Estimated by a model fitted to DFT

Within ML-predicted hybrid DFT (HSE06), migration of the Co interstitial in zinc-blende ZnS (charge state +1) is found to have a migration barrier of 0.63 eV. A Cu–Al defect pair (CuGa–AlGa) in wurtzite gallium nitride was studied in ML-estimated hybrid DFT (HSE06), where its pairing energy (energy cost of separating the pair) for Al(Ga) (q = 0) + Cu(Ga) (q = 0) -> (Al(Ga)-Cu(Ga)) (q = 0) equals 0.04 eV. An I–Hf defect pair (IAs–HfGa) in zinc-blende gallium arsenide (space group F-43m, no. 216) was studied in ML-estimated hybrid DFT (HSE06) (remark: shallow levels aren't counted), where its charge-state transition level (+/0) referenced to the VBM equals 1.27 eV. An Y–P defect pair (YTi–PO) in anatase titanium dioxide was studied in ML-estimated hybrid DFT (HSE06), where its pairing energy (energy cost of separating the pair) for P(O) (q = -1) + Y(Ti) (q = -1) -> (P(O)-Y(Ti)) (q = -2) equals -0.38 eV. Migration of the Mo interstitial in α-quartz germanium dioxide (charge state +4) was studied in estimated hybrid DFT (HSE06), where its migration barrier equals 1.18 eV. Within ML-DFT (r2SCAN), migration of the Ba interstitial in hexagonal boron nitride (charge state +2) is found to have a migration barrier of 0.53 eV. Sc on Hf's site next to interstitial Mn in monoclinic HfO2 (space group P21/c) was studied in ML-estimated hybrid DFT (HSE06), where its pairing energy (energy cost of separating the pair) for Fermi level in the middle of the gap equals 0.78 eV. A C–Mg defect pair (C(i)–Mg(In)) in ZB indium phosphide was studied in ML-hybrid DFT (HSE06) (remark: shallow levels aren't counted), where its charge-state transition level (+/0) referenced to the VBM equals 0.87 eV. Within surrogate hybrid DFT (HSE06), a Te–Ga defect pair (TeO–GaZr) in m-zirconia is found to have a pairing energy (energy cost of separating the pair) for Fermi level at the conduction band minimum of 1.4 eV. Migration of the Pd interstitial in zinc-blende cadmium telluride (charge state +2) was studied in estimated DFT (r2SCAN), where its migration barrier equals 0.77 eV. Within ML-hybrid DFT (HSE06), a Nb–Li defect pair (NbSc–LiSc) in cubic scandium oxide (space group Ia-3, no. 206) is found to have a pairing energy (energy cost of separating the pair) for Li(Sc) (q = -2) + Nb(Sc) (q = 0) -> (Li(Sc)-Nb(Sc)) (q = -2) of 0.17 eV. Within estimated hybrid DFT (HSE06), a Cu–Sb defect pair (Cu(i)–Sb(Si)) in zinc-blende SiGe (ordered mixed crystal) (remark: shallow levels aren't counted) is found to have a charge-state transition level (2+/0) referenced to the VBM of 0.62 eV.